Estimated by a model fitted to DFT

* Bi(0001) on LiNbO3(11−20) (lithium niobate structure): ML-predicted r2SCAN+rVV10 (remark: this method failed a lab check: a work of adhesion's change between two substrates) work of separation 0.29 J/m²
* Ca4As2O (001)/TaRuSb (110) interface: ML-predicted r2SCAN+rVV10 work of separation 1.24 J/m²
* Sc3InN (110)/La2Hf2O7 (110) interface: ML-predicted r2SCAN+rVV10 (remark: this method failed a lab check: work of separation) work of separation 1.49 J/m²
* Fm-3m Ca(111) on Pm-3m YMg(110): ML-predicted r2SCAN+rVV10 work of separation 1.32 J/m²